Machine-learning estimates, not calculations

ML-estimated r2SCAN+rVV10 run on I4/mmm Rb2HgO2(110) on P21/m HfSe3(001) finished: work of separation = 0.3 J/m²